Task: estimate the ML-HSE06+SOC result for an In₀.₃₁₂₅Al₀.₆₈₇₅As₀.₂₅P₀.₇₅/AlAsSb (Sb fraction 0.125) heterostructure (substrate: AlAs(001)) (remark: this method failed a lab check).
Answer: valence band offset (In₀.₃₁₂₅Al₀.₆₈₇₅As₀.₂₅P₀.₇₅ relative to AlAs₀.₈₇₅Sb₀.₁₂₅) -0.4 eV